Estimated by a model fitted to DFT

1. 3C-silicon carbide, Cr_i diffusion, 2+ charge state: ML-predicted r²SCAN migration barrier 3.18 eV
2. HfO2 in Pca21, Fe migration by the interstitial mechanism, polar orthorhombic, charge 0: estimated HSE06 migration barrier 1.6 eV